RT ML-estimated band gap of As3 Ba3 Bi1 O12: 3.6 eV
RT ML-estimated band gap of Hf0.85Zr0.15S2: 1.8 eV